Machine-learning estimates, not calculations

When the Re-on-W substitution adjacent to a single Ge atom replacing W in tungstenite (WS2) (P63/mmc) is calculated with ML-HSE06, the neutral binding energy is 1.23 eV.